Values estimated by a neural network for possibly hypothetical materials:

[ML-r²SCAN+SOC] RbAuW2O8 (P-3m1, no. 164): spin-splitting coefficient αCB = 0.0000 eV Å
[ML-r²SCAN+SOC] O6H4BiN4S2 (P21/m): spin-splitting coefficient αCB = 0.0000 eV Å
[ML-r²SCAN+SOC] BaTa2O6 (barium metatantalate) (P42/mnm, no. 136): spin-splitting coefficient αCB = 0.0000 eV Å
[ML-r²SCAN+SOC] CsRbI2 (P3m1, no. 156): spin-splitting coefficient αCB = 0.0829 eV Å
[ML-r²SCAN+SOC] GaIrSe3 (P-3m1): spin-splitting coefficient αCB = 0.0000 eV Å
[ML-r²SCAN+SOC] Cs3TlBr4 (I4/mmm, no. 139): spin-splitting coefficient αCB = 0.0000 eV Å
[ML-r²SCAN+SOC] AuGaS2 (Pccm, no. 49): spin-splitting coefficient αCB = 0.0000 eV Å
[ML-r²SCAN+SOC] Ge14H13AgClN5O4 (P21/m, no. 11): spin-splitting coefficient αCB = 0.0000 eV Å
[ML-r²SCAN+SOC] Ca5SiAs2O12 (P21/m, no. 11): spin-splitting coefficient αCB = 0.0000 eV Å
[ML-r²SCAN+SOC] CdGa2Se3S (P1, no. 1): spin-splitting coefficient αCB = 0.0984 eV Å
[ML-r²SCAN+SOC] Rb2ThMoO6 (Fm-3m): spin-splitting coefficient αCB = 0.0000 eV Å
[ML-r²SCAN+SOC] Li2Sn(MnO3)2 (P-3): spin-splitting coefficient αCB = 0.0000 eV Å
[ML-r²SCAN+SOC] PbLa2O5 (Pmmn, no. 59): spin-splitting coefficient αCB = 0.0000 eV Å
[ML-r²SCAN+SOC] Na2SrSb2O7 (P-1, no. 2): spin-splitting coefficient αCB = 0.0000 eV Å
[ML-r²SCAN+SOC] Mg2Zr6Sn5Se27 (R3c, no. 161): spin-splitting coefficient αCB = 0.0891 eV Å
[ML-r²SCAN+SOC] C11H13Cl2N3OCo (P-1): spin-splitting coefficient αCB = 0.0000 eV Å
[ML-r²SCAN+SOC] RbTlPdCl4 (Pmmm): spin-splitting coefficient αCB = 0.0000 eV Å
[ML-r²SCAN+SOC] Cs4KRbLa2F12 (P4mm, no. 99): spin-splitting coefficient αCB = 0.0762 eV Å
[ML-r²SCAN+SOC] TiHg4As6O13 (R-3m, no. 166): spin-splitting coefficient αCB = 0.0000 eV Å
[ML-r²SCAN+SOC] C6H8Cl3NO (P21/c, no. 14): spin-splitting coefficient αCB = 0.0000 eV Å
[ML-r²SCAN+SOC] K2LaGdO4 (P2/m, no. 10): spin-splitting coefficient αCB = 0.0000 eV Å
[ML-r²SCAN+SOC] Rb4RuF6 (R-3c, no. 167): spin-splitting coefficient αCB = 0.0000 eV Å
[ML-r²SCAN+SOC] ZnIn2SiN4 (I-42m, no. 121): spin-splitting coefficient αCB = 0.0631 eV Å
[ML-r²SCAN+SOC] ThNpAu2Se2S2 (R-3m): spin-splitting coefficient αCB = 0.0000 eV Å